Estimated by a model fitted to DFT

[ML-HSE06] α-Al2O3 [R-3c], Na_Al-V_Al complex: pair binding energy for a Fermi level at mid-gap = -1.63 eV